Machine-learning estimates, not calculations

P-3m1 Ta2C(10-10) on P3121 IrGe4(10-11) was studied in estimated r2SCAN+rVV10, where its work of separation W_sep equals 3.74 J m⁻². SrBi₂Ta₂O₉(100) (Cmc2₁) covered by TmOI(001) (P4/nmm) was studied in estimated r2SCAN+rVV10, where its work of separation W_sep equals 0.3 J m⁻². Within estimated r2SCAN+rVV10, BaCl₂(001) (Pnma) covered by MgO₂H₂(0001) (P3̄m1) is found to have a work of separation W_sep of 0.43 J m⁻². Within estimated r2SCAN+rVV10, Ag(111)/C54-type TiSi₂(010) (remark: this method has passed no lab check, and failed one on pairs that react) is found to have a work of separation W_sep of 2.13 J m⁻². I4/mmm Gd2BiO2(001) on R-3m YOF(01-12) was studied in estimated r2SCAN+rVV10 (remark: this method failed a lab check: work of separation), where its work of separation W_sep equals 1.59 J m⁻². Within estimated r2SCAN+rVV10, La₂O₂Se(011̄1) (P3̄m1) covered by LiCl(100) (Fm3̄m) is found to have a work of separation W_sep of 0.44 J m⁻². Within estimated r2SCAN+rVV10, BaCu₄S₃(010) (Cmcm) covered by Ti₆Ge₅(010) (Ibam) (remark: this method failed a lab check: work of separation) is found to have a work of separation W_sep of 1.18 J m⁻². Within estimated r2SCAN+rVV10, NiAl(110)/CaWO₄(112) (remark: this method failed a lab check: a work of adhesion's change between two substrates) is found to have a work of separation W_sep of 0.65 J m⁻².